Estimated by a model fitted to DFT

According to estimated r2SCAN, diffusion of Sc-site Hf via Sc vacancies in cubic Sc2O3 (Ia-3) (bixbyite, q = -2) has a migration barrier of 3.01 eV. At the estimated HSE06 level, the Ba–Ge complex (Ba(Cu)–Ge(Cu)) in cuprite (Cu2O) shows an E_b for neutral pair from neutral constituents (positive means attraction) of 0.85 eV. According to ML-predicted HSE06, the Ta–Ti complex (Ta(Al)–Ti(Al)) in θ-Al2O3 (remark: shallow levels aren't counted) has a (2+/+) defect level above the top of the valence band of 3.78 eV. At the ML-estimated HSE06 level, a pair made of Zr replacing Al and vanadium at an interstitial site in zinc-blende AlAs shows an E_b for Zr(Al) (q = +1) + vanadium(i) (q = 0) -> (Zr(Al)-vanadium(i)) (q = +1) (positive means attraction) of 0.58 eV. According to ML-HSE06, Re migration by the interstitial mechanism in HfO2 (P21/c) (monoclinic, charge +2) has a migration barrier of 3.43 eV. According to ML-HSE06, the Mg–F complex (Mg(In)–F(i)) in ZB InP has an E_b for Mg(In) (q = -1) + F(i) (q = +1) -> (Mg(In)-F(i)) (q = 0) (positive means attraction) of 0.81 eV. At the estimated HSE06 level, the Be–Mg complex (Be(Ga)–Mg(In)) in CuAu-I ordered In0.5Ga0.5As (ordered alloy structure) shows an E_b for Be(Ga) (q = -1) + Mg(In) (q = -1) + 2 h⁺ -> (Be(Ga)-Mg(In)) (q = 0) (positive means attraction) of -0.06 eV. At the estimated HSE06 level, the W–Cu complex (W(B)–Cu(i)) in cubic BN (F-43m) (remark: shallow levels aren't counted) shows a (3+/2+) defect level above the top of the valence band of 1.67 eV.